Calculated results with some random noise added

approximate DFT-HSE06 predicts that Ca on Ga's site next to Cl on O's site in β-Ga2O3 (space group C2/m) has a binding energy ((Ca_Ga-Cl_O)²⁺ from Ca_Ga⁺ + Cl_O⁺, isolated defects minus complex) of 0.26 eV. approximate DFT-HSE06 gives a C–vacancy defect pair (C_N–Vac_B) in c-boron nitride (remark: C_N–v_B can rearrange into a lower defect) a binding energy ((C_N-Vac_B)²⁻ from C_N⁻ + Vac_B⁻, isolated defects minus complex) of 0.71 eV. approximate DFT-HSE06 predicts that a Hf–Ti defect pair (Hf_Zr–Ti_Zr) in monoclinic zirconium(IV) oxide has a binding energy ((Hf_Zr-Ti_Zr)⁻ from Hf_Zr⁰ + Ti_Zr⁻, isolated defects minus complex) of 0.73 eV. approximate DFT-HSE06 gives a Ti–O defect pair (Ti_Hf–O_i) in monoclinic hafnium(IV) oxide a binding energy (neutral defects, isolated defects minus complex) of -0.58 eV. approximate DFT-HSE06 gives a Li–vacancy defect pair (Li_Al–Vac_N) in aluminium nitride a binding energy (n-type limit, EF = Ec, isolated defects minus complex) of 0.18 eV.